Estimates for ideal, clean interfaces

1. NiAs (10-10) deposited on YNi2 (111): estimated r2SCAN+rVV10 work of separation 3.2 J/m²
2. P42/mnm CrO2(100) on P213 CoSi(100): estimated r2SCAN+rVV10 work of separation 2.2 J/m²
3. CoPt (001) deposited on NiS (02-21): estimated r2SCAN+rVV10 work of separation 3.2 J/m²
4. CuAu3 (111) deposited on Ge2ON2 (110): estimated r2SCAN+rVV10 (remark: this method failed a lab check: work of separation) work of separation 1.6 J/m²
5. RuAs2 (001) deposited on SrCN2 (11-20): estimated r2SCAN+rVV10 work of separation 1 J/m²
6. Ba3P2O8 (0001) deposited on Rb2S (111): estimated r2SCAN+rVV10 work of separation 0.8 J/m²
7. C2/m Ni3Sn4(100) on P6/mmm YSi2(11-20): estimated r2SCAN+rVV10 work of separation 2.6 J/m²
8. Pb (001) on top of tetragonal zirconia-type ZrO2 (001): estimated r2SCAN+rVV10 (remark: this method failed a lab check: a work of adhesion's change between two substrates) work of separation 0.5 J/m²
9. MgAu (110) deposited on Nb3Sn (110): estimated r2SCAN+rVV10 work of separation 2.9 J/m²
10. Nb6C5 (110) deposited on WC (10-11): estimated r2SCAN+rVV10 work of separation 3.8 J/m²
11. Pm-3m CsBr(110) on I4/mmm Ba2SnO4(001): estimated r2SCAN+rVV10 work of separation 0.4 J/m²
12. I41/amd Sn(100) on Imma BaAg2(011): estimated r2SCAN+rVV10 work of separation 1.1 J/m²